Estimates for ideal, clean interfaces

Mg3Sb2(0001)/PtS2(0001)
functional: ML-predicted r2SCAN+rVV10
work of separation: 0.58 J/m²

ZrSiS(001)/Na2Se(111)
functional: ML-predicted r2SCAN+rVV10
remark: this method failed a lab check: work of separation
work of separation: 0.27 J/m²

Co2MnSi(211)/NbIr3(100)
functional: ML-predicted r2SCAN+rVV10
work of separation: 4.99 J/m²

Ba(110) on V-ended SrVO3(001) (cubic perovskite structure)
functional: ML-predicted r2SCAN+rVV10
remark: this method has passed no lab check, and failed one on pairs that react
work of separation: 2.14 J/m²

HgIn(01-12)/RbTmS2(10-14)
functional: ML-predicted r2SCAN+rVV10
remark: this method failed a lab check: work of separation
work of separation: 0.72 J/m²

Cmcm BaPd(111) on I4/mcm Ni2B(101)
functional: ML-predicted r2SCAN+rVV10
work of separation: 2.34 J/m²

Nb5Se4(100)/MnGa(001)
functional: ML-predicted r2SCAN+rVV10
work of separation: 1.56 J/m²

Sr(001) on top of CuAl2-structured Ta2B(101)
functional: ML-predicted r2SCAN+rVV10
remark: this method has passed no lab check, and failed one on pairs that react
work of separation: 1.87 J/m²

Be(0001) on top of scheelite-structured PbWO4(101)
functional: ML-predicted r2SCAN+rVV10
remark: this method failed a lab check: a work of adhesion's change between two substrates
work of separation: 0.62 J/m²

TbMg(111)/AlF3(10-14)
functional: ML-predicted r2SCAN+rVV10
remark: this method failed a lab check: work of separation
work of separation: 1.37 J/m²

β-Co(111)/TaSi2(0001)
functional: ML-predicted r2SCAN+rVV10
work of separation: 4.52 J/m²

Zr(10-11)/cubic GaN(110)
functional: ML-predicted r2SCAN+rVV10
remark: this method failed a lab check: work of separation
work of separation: 3.61 J/m²

FePd(101)/TaRu(101)
functional: ML-predicted r2SCAN+rVV10
work of separation: 4.17 J/m²

Im-3m W(100) on I-42d CuAlS2(101)
functional: ML-predicted r2SCAN+rVV10
remark: this method failed a lab check: work of separation
work of separation: 2.83 J/m²

FeRh(100)/HgCdTe2(001) [zincblende (100)]
functional: ML-predicted r2SCAN+rVV10
remark: this method failed a lab check: work of separation
work of separation: 2.03 J/m²

LaSn3(110)/SrP(10-10)
functional: ML-predicted r2SCAN+rVV10
remark: this method failed a lab check: work of separation
work of separation: 1.35 J/m²

Ag(111)/YGe(111)
functional: ML-predicted r2SCAN+rVV10
work of separation: 1.68 J/m²

ScSi(001)/ThOS(001)
functional: ML-predicted r2SCAN+rVV10
remark: this method failed a lab check: work of separation
work of separation: 0.84 J/m²

Pm-3m YZn(111) on P6/mmm YB2(10-11)
functional: ML-predicted r2SCAN+rVV10
work of separation: 2.47 J/m²

ScGe2(021)/body-centered cubic W(110)
functional: ML-predicted r2SCAN+rVV10
work of separation: 3.53 J/m²

WC(10-11)/MgAu(110)
functional: ML-predicted r2SCAN+rVV10
work of separation: 2.68 J/m²

Pm-3m TmTl(100) on Pm-3m HoHg(110)
functional: ML-predicted r2SCAN+rVV10
work of separation: 2.18 J/m²

Sb(0001)/ThCu2P2(10-11)
functional: ML-predicted r2SCAN+rVV10
remark: this method failed a lab check: work of separation
work of separation: 0.61 J/m²

AgMg(110) on top of FeB-structured HfSi(111)
functional: ML-predicted r2SCAN+rVV10
remark: this method has passed no lab check, and failed one on pairs that react
work of separation: 2.12 J/m²

TmIn3(111)/Y4C5(010)
functional: ML-predicted r2SCAN+rVV10
work of separation: 2.11 J/m²

GaAs(111)B/KO(111)
functional: ML-predicted r2SCAN+rVV10
work of separation: 0.87 J/m²

Ga(010) on top of Hf-terminated orthorhombic perovskite-structured SrHfO3(101)
functional: ML-predicted r2SCAN+rVV10
remark: this method failed a lab check: a work of adhesion's change between two substrates
work of separation: 0.86 J/m²

NiAl(110) on B-ended TiB2(0001) (aluminium diboride structure)
functional: ML-predicted r2SCAN+rVV10
remark: this method has passed no lab check, and failed one on pairs that react
work of separation: 3.89 J/m²

HfW2(111)/4H SiC(0001)B
functional: ML-predicted r2SCAN+rVV10
remark: this method failed a lab check: work of separation
work of separation: 5.65 J/m²

SnO2(100)/Ba2SnO4(001)
functional: ML-predicted r2SCAN+rVV10
work of separation: 0.59 J/m²

Sn(110)/WN(10-10)
functional: ML-predicted r2SCAN+rVV10
work of separation: 0.87 J/m²

YNiSb(110)/GaP(110)
functional: ML-predicted r2SCAN+rVV10
work of separation: 1.49 J/m²